Provenance: each value below was estimated by a machine-learned model emulating the named method, and none was calculated or measured. Some random noise has been added.

For the gallium–fluorine complex (Ga_Ge–F_i) in diamond-cubic Ge (Fd-3m), the binding energy Eb (isolated defects minus complex) for neutral defects at the surrogate HSE level of theory is 1.0 eV.
In this work, the binding energy (positive if they attract) (between neutral defects) for Al on Ge's site next to interstitial Nb in diamond-cubic Ge (Fd-3m) at the surrogate HSE level is 1.44 eV.
When the Al–Li complex (Al_{Si}–Li_{Si}) in zinc-blende Si0.5Ge0.5 (F-43m, modeled as an ordered alloy) is treated with surrogate HSE, the Eb (neutral pair from neutral constituents, positive means attraction) is 0.9 eV.
When the H_i–Pd_i complex in zinc-blende SiGe (an ordered alloy) is treated with surrogate HSE, the E_bind for neutral pair from neutral constituents (energy cost of separating the pair) is about 1.6 eV.
Using surrogate HSE, we find that the binding energy E<sub>b</sub> for neutral defects (isolated defects minus complex) for Nb at the Ge position adjacent to Fe at an interstitial site in zinc-blende Si<sub>0.5</sub>Ge<sub>0.5</sub> (F-43m, an ordered alloy) is 1.7 eV.
The entry for Ga_Ge-Re_Ge in α-Ge records the surrogate HSE pair binding energy (neutral defects, positive means attraction) as about 0.13 eV.
Method: surrogate HSE; property: binding energy of the added interstitial; structure: an interstitial Zn atom added to the GeV complex in diamond cubic silicon (Fd-3m, cubic) (remark: all defects neutral); value: 5.1 eV.
Using surrogate HSE, we find that the capture energy (drop in energy on adding one neutral interstitial to the neutral cluster) for the complex formed when an interstitial Ni atom joins a vacancy with one C on neighbouring lattice sites in diamond cubic Si is 4.1 eV.
Surrogate HSE puts the pair binding energy for neutral defects (> 0 is attractive) for a pair made of an interstitial Al atom and an interstitial Cu atom in diamond cubic elemental silicon at about 0.8 eV.
For the defect in diamond-cubic germanium (#227) made by adding Ag at an interstitial site to a monovacancy with two Al substituted in its first shell, surrogate HSE gives the neutral-interstitial binding energy as 2.61 eV.
For N on Ge's site next to Sn on Ge's site in diamond-cubic Ge (Fd-3m), the binding energy Eb (neutral pair from neutral constituents, > 0 is attractive) expected from surrogate HSE is 1.0 eV.
For a vacancy with three Zn and one P on neighbouring lattice sites in diamond-cubic Ge (Fd-3m), we find the surrogate HSE cluster binding energy (isolated neutral vacancy and dopants minus the neutral cluster) to be 4.5 eV.
